| formula | symmetry | theory | estimated least direct gap with spin-orbit coupling [eV] |
|---|---|---|---|
| Cd2Rb2K6H9Cl3 | P6_3, hexagonal | ML-hybrid DFT (HSE06) | 4.65 |
| AuCsAsTeS2 | C2/m, monoclinic | ML-hybrid DFT (HSE06) | 1.58 |
| CaMgBiI | R-3m | ML-r2SCAN+rVV10 | 1.42 |
| TiKRbO3 | C2/c, monoclinic | ML-GW (G₀W₀@r2SCAN) | 6.34 |
| Ag3Al2AsSe6 | C2/m, monoclinic | ML-DFT (r2SCAN) | 0.94 |
| Ba8Te6SeS | P1, triclinic | ML-r2SCAN+rVV10 | 1.91 |
| TaHfN3 | Pcca, orthorhombic | ML-hybrid DFT (HSE06) | 1.52 |
| YRaF5 | C2/c, monoclinic | ML-DFT (r2SCAN) | 7.69 |